Machine-learning estimates, not calculations

Formula & Theory & Remark & Result \\
\hline
Pnma Ru4Si3(001) on R-3c CaCO3(10-11) & ML-predicted r2SCAN+rVV10 & this method failed a lab check: work of separation & separation work 0.77 J m⁻² \\
MAX-phase Ti$_{2}$AlN (0001)/tetragonal ZrS (001) & ML-predicted r2SCAN+rVV10 & - & separation work 2.94 J m⁻² \\
P42/mnm IrO2(110) on Pca21 HfO2(100) & ML-predicted r2SCAN+rVV10 & this method failed a lab check: work of separation & separation work 2.22 J m⁻² \\
WC-type MoP (10$\bar{1}$0)/monoclinic Sc$_{2}$Si$_{2}$O$_{7}$ (010) & ML-predicted r2SCAN+rVV10 & this method failed a lab check: work of separation & separation work 0.68 J m⁻² \\
hcp Os (0001)/rhombohedral ScBO$_{3}$ (10$\bar{1}$4) & ML-predicted r2SCAN+rVV10 & this method failed a lab check: work of separation & separation work 1.13 J m⁻² \\
P63/mmc Os(10-11) on Pm-3m HoTl(100) & ML-predicted r2SCAN+rVV10 & - & separation work 4.22 J m⁻² \\
cubic NbC (100)/cubic ScPt$_{3}$ (100) & ML-predicted r2SCAN+rVV10 & - & separation work 2.89 J m⁻² \\
bcc Ta (100)/tetragonal Sn (110) & ML-predicted r2SCAN+rVV10 & - & separation work 3.22 J m⁻² \\
cubic FeCo (110)/orthorhombic PdGe (111) & ML-predicted r2SCAN+rVV10 & - & separation work 3.45 J m⁻² \\
tetragonal CoSn$_{2}$ (110)/hexagonal LiO (0001) & ML-predicted r2SCAN+rVV10 & this method failed a lab check: work of separation & separation work 1.81 J m⁻² \\
R-3c AlF3(10-14) on F-43m BeS(100) & ML-predicted r2SCAN+rVV10 & - & separation work 0.97 J m⁻² \\
AuCu3-type TmIn$_{3}$ (110)/orthorhombic Pd$_{3}$Te$_{2}$ (010) & ML-predicted r2SCAN+rVV10 & - & separation work 2.3 J m⁻² \\
I4/mmm Y2BiO2(103) on Fm-3m Cu(110) & ML-predicted r2SCAN+rVV10 & - & separation work 1.6 J m⁻² \\
tetragonal TiAl (101)/orthorhombic LiC (101) & ML-predicted r2SCAN+rVV10 & this method failed a lab check: work of separation & separation work 1.67 J m⁻² \\
interface between Mo (110) and CaF$_{2}$ (110) & ML-predicted r2SCAN+rVV10 & this method failed a lab check: a work of adhesion's change between two substrates & ideal work of separation (W$_{sep}$) 0.66 J m⁻² \\
tetragonal SrGa$_{4}$ (103)/orthorhombic Ti$_{3}$B$_{4}$ (001) & ML-predicted r2SCAN+rVV10 & - & separation work 2.29 J m⁻² \\
P6/mmm YbSi2(11-21) on I4/mmm SrO2(001) & ML-predicted r2SCAN+rVV10 & this method failed a lab check: work of separation & separation work 2.22 J m⁻² \\
I-42d ZnCN2(100) on P6322 BaAl2O4(0001) & ML-predicted r2SCAN+rVV10 & - & separation work 1.42 J m⁻² \\
pyrite-type PdAs$_{2}$ (100)/bcc Ta (100) & ML-predicted r2SCAN+rVV10 & - & separation work 3.88 J m⁻² \\
tetragonal ZrO$_{2}$ (001)/cubic AgBr (100) & ML-predicted r2SCAN+rVV10 & - & separation work 0.44 J m⁻² \\
tetragonal Ta$_{5}$Si$_{3}$ (110)/skutterudite IrAs$_{3}$ (110) & ML-predicted r2SCAN+rVV10 & this method failed a lab check: work of separation & separation work 3.82 J m⁻² \\
B$_{27}$-TiB (001)/cubic LaNi$_{2}$ (111) & ML-predicted r2SCAN+rVV10 & - & separation work 2.96 J m⁻² \\
chalcopyrite CuAlTe$_{2}$ (110)/tetragonal Pb$_{2}$ZrTiO$_{6}$ (100) [perovskite (110)] & ML-predicted r2SCAN+rVV10 & - & separation work 0.89 J m⁻² \\
cubic V$_{3}$Si (110)/chalcopyrite MgGeAs$_{2}$ (110) & ML-predicted r2SCAN+rVV10 & this method failed a lab check: work of separation & separation work 3.57 J m⁻² \\